# ML estimates for materials that may not exist (not first-principles results)

With ML-DFT (r2SCAN), we obtain for the interface between crystalline IrZrC2 and a-ZrO2, interfacial oxygen 2 nm⁻² (remark: a learned potential made the glass; this method failed a lab check) an effective work function of 3.83 eV. With ML-r2SCAN with HSE06 band edges, we obtain for interstitial Sn in CaSn2S5 (Pbam) (in the growth that favours it most) (remark: further charges may be stable) a formation energy with Fermi level in mid gap of 0.55 eV. Calculations on amorphous Fe63Ta37 with ML-DFT (r2SCAN) (remark: a learned potential made the glass) yield a density of 12.18 g/cm³. With ML-r2SCAN with HSE06's shift, we obtain for amorphous Ge40S26Te34 (remark: a learned potential made the glass; this method failed a lab check) an estimated Tauc gap of 0.70 eV. Calculations on a (101)-oriented La2Pt2Ag surface (Immm, no. 71) with ML-DFT (r2SCAN) yield a surface energy of 0.96 J/m². Calculations on amorphous Si70Al25Y5 oxynitride with 36% N with ML-DFT (r2SCAN) (remark: a learned potential made the glass) yield a formation energy of -2.25 eV/atom. With ML-hybrid DFT (HSE06), we obtain for Sc3GaS6 (R3, no. 146) an estimated band gap of 2.17 eV. With ML-r2SCAN+rVV10, we obtain for HfZr9In2 (P4/mmm) a formation energy of -0.16 eV per atom. Calculations on the interface between largely disordered HfTi and a-HfO2 with ML-DFT (r2SCAN) (remark: a learned potential made the glass; this method failed a lab check) yield an effective work function of 3.58 eV. With ML-r2SCAN with HSE06 band edges, we obtain for V on Mg's site in Ca3MgV2O9 (P-3m1) (in the growth that favours it most) (remark: further charges may be stable) a formation energy with Fermi level in mid gap of -2.35 eV. With ML-r2SCAN+rVV10, we obtain for amorphous Ge36S12Se15Te37 (remark: a learned potential made the glass) a density of 4.77 g/cm³. Calculations on Ag12GaSc11Te12S12 (P1, no. 1) with ML-r2SCANh yield an estimated band gap of 1.53 eV. Calculations on amorphous Zr0.75Al0.14Sc0.11O1.875 with ML-r2SCAN+rVV10 (remark: a learned potential made the glass) yield a formation energy of -3.63 eV/atom. Calculations on amorphous Ga8Se92 with an ML model of a learned potential yield a density of 4.16 g/cm³. With ML-r2SCAN with HSE06's shift, we obtain for amorphous Zr0.74Si0.26O2 (remark: a learned potential made the glass; this method failed a lab check) an estimated Tauc gap of 5.29 eV. Calculations on NaLaFeNbO6 (P3m1, no. 156) with ML-hybrid DFT (HSE06) yield an electronic permittivity of 4.90.